# Predictions of a model fitted to DFT for possibly hypothetical materials (not calculations)

* InP/a-BO1.29N0.14 interface: ML-r2SCAN with hybrid band edges (remark: a learned potential made the glass; this method failed a lab check) conduction-edge offset (insulator relative to the semiconductor) 4.86 eV
* melilite-type Sr2CuSi2O7, Cu_Si + Si_Cu antisite pair, charge: 0: ML-r2SCAN close anti-site pair energy 2.18 eV